Values estimated by a neural network for known or invented materials

Ga0.6875In0.3125As/Al0.4375In0.5625P heterojunction grown on In0.75Al0.25As(001)
functional: ML-HSE06 + spin-orbit coupling
remark: this method failed a lab check
hole barrier from the first layer into the second: 0.57 eV

Ag3ThCl8 in C222, no. 21
functional: ML-HSE06 hybrid DFT
predicted band gap: 0.05 eV